Learned estimates of DFT results for possibly hypothetical materials (not calculations)

We ran ML-r2SCAN+rVV10 with HSE06 band edges on Se on Po's site in Cd2PoSe (P-4m2) (in the growth that favours it most) (remark: further charges may be stable) and found that its formation energy at the VBM for charge state +2 is 0.97 eV.
When O on Hg's site in Mg3HgO4 (P-43m) (in the growth that favours it most) is calculated with ML-r2SCAN with HSE06 band edges (remark: further charges may be stable), the formation energy at the VBM for charge state +2 is 2.67 eV.
We ran ML-r2SCAN with HSE06 band edges on an O vacancy (VO) in cadmium tellurite (CdTeO3) (No. 11) (in the growth that favours it most) (remark: further charges may be stable) and found that its formation energy at the VBM for charge state +2 is -2.57 eV.
We ran ML-r2SCAN with HSE06 band edges on a Zn vacancy (VZn) in samarium zinc sulfide (Sm2ZnS4) (No. 62) (in the growth that favours it most) (remark: further charges may be stable) and found that its formation energy at the VBM for charge state +2 is 0.38 eV.
When a vanadium substitutional on Cd in Cd2(SO4)(OH)2 (No. 15) (in the growth that favours it most) is calculated with ML-r2SCAN with HSE06 band edges (remark: further charges may be stable), the formation energy at the VBM for charge state +2 is -2.69 eV.
We ran ML-r2SCAN with HSE06 band edges on a C substitutional on O (CO) in hafnium zirconium oxide (Hf3ZrO8) (No. 1) (in the growth that favours it most) (remark: further charges may be stable) and found that its formation energy at the VBM for charge state +2 is -1.30 eV.
We ran ML-r2SCAN+rVV10 with HSE06 band edges on a vanadium substitutional on Al in Al2SbAs (No. 122) (in the growth that favours it most) (remark: further charges may be stable) and found that its formation energy at the VBM for charge state +2 is 2.06 eV.
When a La vacancy (VLa) in LaSeBr (No. 194) (in the growth that favours it most) is calculated with ML-r2SCAN with HSE06 band edges (remark: further charges may be stable), the formation energy at the VBM for charge state +2 is 2.09 eV.
When a Sr vacancy (VSr) in Sr6SeS5 (No. 12) (in the growth that favours it most) is calculated with ML-r2SCAN+rVV10 with HSE06 band edges (remark: further charges may be stable), the formation energy at the VBM for charge state +2 is 2.07 eV.
We ran ML-r2SCAN with HSE06 band edges on a Br substitutional on F (BrF) in yttrium(III) fluoride (YF3) (No. 176) (in the growth that favours it most) (remark: further charges may be stable) and found that its formation energy at the VBM for charge state +2 is -2.86 eV.
When a native Hf interstitial (Hf_i) in barium hafnium bismuth oxide (BaHf2Bi24O42) (No. 155) (in the growth that favours it most) is calculated with ML-r2SCAN with HSE06 band edges (remark: further charges may be stable), the formation energy at the VBM for charge state +2 is 0.41 eV.
We ran ML-r2SCAN with HSE06 band edges on a Sn-on-N antisite (SnN) in MgCdSnAs2N2 (No. 198) (in the growth that favours it most) (remark: further charges may be stable) and found that its formation energy at the VBM for charge state +2 is 2.83 eV.